Neural-network predictions for materials that may not exist (not calculations)

1L-SnSe2 contacted by TiN(100) by ML-r2SCAN+rVV10 => W_ad (unrelaxed) 1.2 J m-2